Estimated by a model fitted to DFT

Formula, Method, Remark, Result
Ta-terminated CuAl2-structured Ta2B(001)–Co(0001) interface, ML-predicted r²SCAN+rVV10, "this method has passed no lab check, and failed one on pairs that react", reversible work per unit area to separate the interface into two free surfaces 5.13 J m-2
Hf2S(0001)/Mg3Sb2(0001), ML-predicted r²SCAN+rVV10, this method failed a lab check: work of separation, work per unit area to separate the interface into two free surfaces 2.2 J m-2
Ta6S(001)/ZrCoBi(110), ML-predicted r²SCAN+rVV10, this method failed a lab check: work of separation, work per unit area to separate the interface into two free surfaces 3.17 J m-2
calcite-structured CaCO3(10−14)–Nb(110) interface, ML-predicted r²SCAN+rVV10, this method failed a lab check: a work of adhesion's change between two substrates, reversible work per unit area to separate the interface into two free surfaces 0.95 J m-2
hexagonal Co(0001)/Nb3Ge(111), ML-predicted r²SCAN+rVV10, -, work per unit area to separate the interface into two free surfaces 3.64 J m-2
Fm-3m SrS(100) on Fm-3m BaSe(100), ML-predicted r²SCAN+rVV10, -, work per unit area to separate the interface into two free surfaces 0.36 J m-2
NdSe(100)/zinc-blende BN(110), ML-predicted r²SCAN+rVV10, this method failed a lab check: work of separation, work per unit area to separate the interface into two free surfaces 1.05 J m-2
NbRu(101)/Bi2Te3(0001), ML-predicted r²SCAN+rVV10, this method failed a lab check: work of separation, work per unit area to separate the interface into two free surfaces 1.98 J m-2
Co3O4(100)/SrBi2Ta2O9(100), ML-predicted r²SCAN+rVV10, -, work per unit area to separate the interface into two free surfaces 2.23 J m-2
TmMg(100)/TiN(100), ML-predicted r²SCAN+rVV10, -, work per unit area to separate the interface into two free surfaces 2.1 J m-2
Pnma Co2Si(101) on P-3m1 Ni2In3(0001), ML-predicted r²SCAN+rVV10, -, work per unit area to separate the interface into two free surfaces 2.75 J m-2
R-3 YI3(0001) on R-3m RbNdO2(0001), ML-predicted r²SCAN+rVV10, -, work per unit area to separate the interface into two free surfaces 0.24 J m-2
I4/mmm Pt2Si(101) on Fm-3m VN(100), ML-predicted r²SCAN+rVV10, -, work per unit area to separate the interface into two free surfaces 1.68 J m-2
Ni3Si(111)/GaF3(0001), ML-predicted r²SCAN+rVV10, this method failed a lab check: work of separation, work per unit area to separate the interface into two free surfaces 1.39 J m-2
Ti(10-11)/CoPt(101), ML-predicted r²SCAN+rVV10, -, work per unit area to separate the interface into two free surfaces 5.07 J m-2
BaMoO3(111)/SiO2(101) (I-42d), ML-predicted r²SCAN+rVV10, this method failed a lab check: work of separation, work per unit area to separate the interface into two free surfaces 2.68 J m-2